Machine-learning estimates, not calculations

At the ML-estimated HSE level, Pd on C's site next to interstitial F in 4H-SiC in P63mc (remark: shallow levels aren't counted) shows a transition level below conduction band (+3/+2) of 3.11 eV.